Estimated by a model fitted to DFT

## Ti<sub>8</sub>C<sub>5</sub>(01-12) (R-3m) on a La(100) (Fm-3m) substrate
ML-estimated r²SCAN+rVV10 results
work of separation: 2 J/m²

## Au(001) on TiC(110) (rock salt structure)
ML-estimated r²SCAN+rVV10 results
remark: this method has passed no lab check, and failed one on pairs that react
work of separation: 2.9 J/m²